{"compound": "Sc4AsS2", "space_group": "Cmcm", "method": "ML-r2SCAN", "remark": "without LO-TO splitting", "highest Γ-point phonon frequency [cm⁻¹]": 368}
{"compound": "HgZnS2", "space_group": "P-4m2", "system": "point defect Li_Zn, Δμ at the growth limit of lowest defect ΔHf", "method": "ML-r2SCAN with HSE06 band edges", "remark": "further charges may be stable", "energy of defect formation with the Fermi level at the gap centre [eV]": 0.16}
{"compound": "Ba3MgRu2", "space_group": "P4/mmm", "method": "ML-r2SCAN, quasi-harmonic to first order", "αV/3 at 300 K (r2SCAN) [×10⁻⁶ K⁻¹]": 17.6}
{"compound": "Ge0.90625Sn0.09375/Al0.625Ga0.375P0.5Sb0.5, strained to InAs (110)", "method": "ML-HSE06+SOC", "remark": "this method failed a lab check", "conduction band lineup (Al0.625Ga0.375P0.5Sb0.5 measured from Ge0.90625Sn0.09375) [eV]": 0.94}
{"compound": "Ge4Te12AsP3", "space_group": "R-3m", "method": "ML-r2SCAN+rVV10", "estimated E_gap [eV]": 0.00}
{"compound": "CuC3N7H2", "space_group": "P21/c", "method": "ML-r2SCAN+rVV10", "CBM effective mass [m_e]": 5.1}
{"compound": "Cu alloyed with Tc (T = 650 K)", "method": "ML-r2SCAN", "grain-boundary segregation free energy ΔG_seg [eV]": -0.30}
{"compound": "Zn3P2", "space_group": "Ibam", "method": "ML-r2SCAN", "ΔHf [eV atom⁻¹]": -0.21}